* Y₃Ge₅/3C-SiC(110): ML-r2SCAN meta-GGA interfacial energy γ 1.9 J/m2
* Ba₇H₈O [#4]: ML-HSE06 hybrid DFT estimated bandgap energy 0.0 eV